Estimates, from a fitted model

# ML-estimated total thermal conductivity [W/mK]; ML-estimated formation enthalpy per atom [eV/atom]; ML-estimated shear modulus G [GPa]; ML-estimated volume per atom [Å³]; ML-estimated Debye temperature Θ_D [K]
Yb2Gd2Lu2Si6O21, 4.12 -3.5 65 12.68 470
CrAs2, 6.4 -0.22 83 16.08 431
Cs3Sb2I6Cl3, 0.276 -1.2 6.9 41.7 121
Si2Se2IN, 2.33 -0.64 12.2 26.6 184
potassium gallium disulfide (KGaS2), 2.77 -1.3 14.3 24.9 249
Al2Mg, 149 -0.04 27.6 18.66 443
Cs3Tb2Br6Cl3, 0.486 -2.3 8.5 35.3 141
SrFCuBiSe3, 0.60 -1.3 21.4 23.0 203
K9TlS5, 1.23 -1.2 9.9 32.6 212
ScGeO3, 11.8 -2.9 62 12.52 524
NbTl3Se4, 0.347 -0.58 8.1 30.1 118
HgCd2Br5, 0.54 -0.9 8.4 29.8 124
V2Si2O7, 7.6 -2.9 82 10.34 659
Na7TaAs4, 1.38 -0.59 14.1 25.4 234
Sr1.99La0.01Nb2O7, 1.35 -3.2 59 13.66 426
Br2Eu2KP, 1.34 -1.9 15.7 32.6 186
CaO10Rh6, 7.6 -1.2 78 10.55 467
InK3Se3, 0.93 -1.2 8.3 33.3 168
Mg0.94Zn0.06O, 15.0 -3.1 122 9.33 887
MnSe6Ta2, 3.46 -0.8 22.3 22.3 186
Ba3BiP3O12, 1.41 -2.8 32.5 15.36 322
Zr1.12In0.63Sb0.27Ru0.98, 6.2 -0.64 67 18.84 301
KPS2, 1.75 -0.79 7.3 26.8 200
Rh2Al, 21.7 -0.68 79 13.65 382